# Machine-learning estimates for real and hypothetical materials

When the neutral point defect V_W in cubic W₂₄Mo₇Ge in Fm3̄m (W-rich conditions) is calculated with ML-r2SCAN, the E_f is 2.33 eV.
When tantalum digermanide on top of cadmium selenide (0001) is calculated with ML-r2SCAN with HSE06 band edges (remark: this method failed a lab check), the barrier height ΦBn is -0.26 eV.